We used a machine-learned model to estimate what the named method would give for every value below; these are not calculations or measurements. Some random noise has been added.

Modelling a single Ga vacancy next to Si on the Ga sublattice in InGaZnO4 with estimated HSE06, one finds that the pair binding strength (energy by which the neutral pair lies below its separate neutral constituents) is 3.04 eV.
Our estimated HSE06 estimate of the binding energy (neutral pair relative to its separate neutral parts, positive if bound) for the Ta interstitial with a single Na atom replacing Ge as its nearest neighbour in SiGe, ordered as zinc blende (the real alloy is random) is about 2.2 eV.
When amorphous Al0.6Nd0.4O1.5 on Si(001) with interstitial Ni at the interface (remark: an idealized interface; a learned potential made the glass) is treated with estimated r2SCAN, the interfacial segregation energy is about -0.29 eV.
In the case of SiGe (F-43m) containing Se at a site normally held by Ge and Au on the Ge sublattice as nearest neighbours, the neutral complex binding energy from estimated HSE06 is 1.1 eV.
With estimated r2SCAN, the bulk-to-interface transfer energy (dopant energy at the best interface site minus that in the semiconductor) for an extra S atom between lattice sites placed at the WB2-on-Si(111) interface (remark: an idealized interface) is -3.09 eV.
We report the estimated r2SCAN interface segregation energy for an interface between V3Pt and Ge(110) containing a substitutional Si atom (remark: an idealized interface) as -0.2 eV.
If estimated r2SCAN is used for an interstitial C atom sitting between the TiGa3 film and the Si(001) surface (remark: an idealized interface), the resulting segregation energy (best interface site versus semiconductor bulk, negative values favour pile-up) is -1.86 eV.
The estimated HSE06 prediction for the complex binding energy (sum of the two neutral formation energies minus that of the neutral pair) of Mn at a site normally held by Sr and S on the O sublattice on neighbouring sites in SrTiO3 is 1.1 eV.
The predicted dopant segregation energy (best interface site relative to the semiconductor interior, negative if the interface is preferred) for one Co atom in an interstitial position at the interface of Si(001) with an overlayer of RhSb (remark: an idealized interface), using estimated r2SCAN, is -2.2 eV.
